Machine-learning estimates, not calculations

With ML-estimated HSE06, we obtain for Te on the O site beside a La atom occupying a Ge site in rutile GeO2 (P42/mnm) (remark: shallow levels aren't counted) a transition level above valence band (+1/0) of 1.86 eV.
With estimated HSE06, we obtain for the nearest-neighbour pair of B on the Ga sublattice and substitutional Nb on the Ga site in zinc-blende GaAs (remark: shallow levels aren't counted) a thermodynamic charge transition level (+2/+1) from the valence band of 0.36 eV.
With surrogate HSE06, we obtain for a single Fe interstitial paired with one S atom in place of a host O atom at nearest-neighbour distance in crystalline InGaZnO4, with Ga and Zn ordered in rows (remark: shallow levels aren't counted) a transition level for +4/+3 relative to the VBM of 0.46 eV.
With ML-HSE06, we obtain for La at a site normally held by W adjacent to an extra Mn atom between lattice sites in 2H-WSe2 (P63/mmc) (remark: shallow levels aren't counted) a location of ε(0/-1) above the valence band edge of 1.17 eV.
Calculations on one Fe atom in an interstitial position as a nearest neighbour of substitutional Te on the Si site in silicon with ML-predicted HSE06 (remark: shallow levels aren't counted) yield an energy of the +1/0 transition above the valence band top of 0.89 eV.
Calculations on substitutional Cl on the O sublattice next to a Li atom occupying a Sn site in tetragonal rutile SnO2 with ML-HSE06 (remark: shallow levels aren't counted) yield a thermodynamic charge transition level (+3/+2) from the valence band of 0.35 eV.
Calculations on As on C's site next to S on C's site in 4H-SiC with ML-estimated HSE06 (remark: shallow levels aren't counted) yield a transition level for +1/0 relative to the VBM of 3.12 eV.
With ML-predicted HSE06, we obtain for the 1NN complex of Sr at a site normally held by Zr with the Zr monovacancy in monoclinic ZrO2 (remark: shallow levels aren't counted) a thermodynamic 0/-2 level above the valence band of 1.56 eV.
Calculations on a single Ca atom replacing Ga immediately neighbouring a vacant Ga site in β-Ga2O3 with ML-predicted HSE06 (remark: shallow levels aren't counted) yield a +1/0 ionization level above the VBM of 1.33 eV.
With ML-predicted HSE06, we obtain for the C_O-Cr_i pair in monoclinic HfO2 (remark: shallow levels aren't counted) a +1/0 ionization level above the VBM of 2.95 eV.
With estimated HSE06, we obtain for a single W atom replacing Al immediately neighbouring a vacancy on the Al sublattice in α-Al2O3 (remark: shallow levels aren't counted) a +2/+1 thermodynamic level (from VBM) of 0.65 eV.
With ML-estimated HSE06, we obtain for the first-neighbour pair formed by a single S atom replacing As and Ta substituting for Ga in CuAu-I ordered InGaAs2 (an ordered alloy) (remark: shallow levels aren't counted) a thermodynamic charge transition level (+2/+1) from the valence band of 0.1 eV.
With ML-predicted HSE06, we obtain for substitutional S on the N site next to the Si_N substitutional defect in beta-Si3N4 (P63/m) (remark: shallow levels aren't counted) a transition level above valence band (0/-2) of 4.8 eV.
Calculations on the nearest-neighbour configuration of Re on the Al sublattice and an empty Al lattice site in wurtzite AlN with ML-estimated HSE06 (remark: shallow levels aren't counted) yield a 0/-1 level, VBM-referenced of 2.22 eV.
With estimated HSE06, we obtain for a nearest-neighbor pair of the gallium vacancy and indium in place of one gallium atom in hexagonal GaN (remark: shallow levels aren't counted) an energy of the +1/0 transition above the valence band top of 0.69 eV.
Calculations on Ga on the O sublattice in the first coordination shell of an extra F atom between lattice sites in wurtzite BeO (P63mc) with surrogate HSE06 (remark: shallow levels aren't counted) yield a transition level above valence band (0/-1) of 4.81 eV.
With ML-predicted HSE06, we obtain for a single Y vacancy and a single K interstitial side by side in bixbyite Y2O3 (remark: shallow levels aren't counted) a transition level above valence band (+1/-2) of 1.5 eV.
Calculations on a complex of Cl on the O site and Na in place of one Sc atom in cubic Sc2O3 with surrogate HSE06 (remark: shallow levels aren't counted) yield a ε(-1/-2) referenced to the valence band edge of 5.67 eV.
Calculations on Ag on the Zn sublattice as a nearest neighbour of the V_O defect in zincite (ZnO) with ML-estimated HSE06 (remark: shallow levels aren't counted) yield a ε(+2/+1) referenced to the valence band edge of 0.17 eV.
Calculations on the nearest-neighbour configuration of substitutional Ga on the O site and a single Ca atom replacing Si in alpha-quartz SiO2 (P3221) with ML-estimated HSE06 (remark: shallow levels aren't counted) yield a ε(+1/0) referenced to the valence band edge of 3.75 eV.
Calculations on a nearest-neighbor pair of interstitial cobalt and hafnium at a boron site in h-BN with ML-predicted HSE06 (remark: shallow levels aren't counted) yield a -1/-2 level, VBM-referenced of 5.52 eV.
Calculations on Se at a site normally held by O and the Zr monovacancy side by side in HfZrO4 (Pc) (an ordered alloy) with ML-predicted HSE06 (remark: shallow levels aren't counted) yield a position of the +4/+2 level above the VBM of 1.63 eV.
Calculations on the Mn_Cd-Ni_i pair in zinc-blende CdTe (F-43m) with ML-predicted HSE06 (remark: shallow levels aren't counted) yield a (0/-1) level measured from the valence band maximum of 1.27 eV.
Calculations on interstitial K adjacent to an interstitial H atom in hexagonal La2O3 (P-3m1) with ML-predicted HSE06 (remark: shallow levels aren't counted) yield a thermodynamic +2/0 level above the valence band of 3.21 eV.
With surrogate HSE06, we obtain for Mg substituting for Ti paired with P replacing an O atom in tetragonal SrTiO3 (remark: shallow levels aren't counted) a ε(+1/-1) above the valence band maximum of 2.12 eV.
With estimated HSE06, we obtain for substitutional N on the Si site immediately neighbouring an extra N atom between lattice sites in zinc-blende SiGe (an ordered alloy) (remark: shallow levels aren't counted) a ε(0/-2) above the valence band maximum of 1.09 eV.
With ML-predicted HSE06, we obtain for yttrium at a lanthanum site beside nitrogen substituting for oxygen in rhombohedral LaAlO3 (R-3c) (remark: shallow levels aren't counted) a position of the +5/+4 level above the VBM of 0.02 eV.
With ML-estimated HSE06, we obtain for a nearest-neighbor pair of a missing phosphorus atom and germanium at a gallium site in 3C-GaP (remark: shallow levels aren't counted) a ε(0/-1) referenced to the valence band edge of 1.64 eV.
With ML-estimated HSE06, we obtain for a complex of a single K interstitial and the Zn-on-In substitution at nearest-neighbour separation in bixbyite In2O3 (Ia-3) (remark: shallow levels aren't counted) a thermodynamic charge transition level (+1/0) from the valence band of 0.45 eV.
Calculations on the Sn-on-Mo substitution and a single Ta atom replacing Mo side by side in 2H-MoS2 (P63/mmc) with ML-estimated HSE06 (remark: shallow levels aren't counted) yield a E(-1/-2) − E_VBM of 0.61 eV.
With estimated HSE06, we obtain for a complex of an interstitial H atom and Ga occupying one Zr site at nearest-neighbour separation in ZrSiO4 (I41/amd) (remark: shallow levels aren't counted) a thermodynamic +1/0 level above the valence band of 0.26 eV.
Calculations on Hf occupying one Ce site immediately neighbouring Mo at a site normally held by Ce in ceria (CeO2) (Fm-3m) with ML-HSE06 (remark: shallow levels aren't counted) yield an energy of the +1/0 transition above the valence band top of 2.86 eV.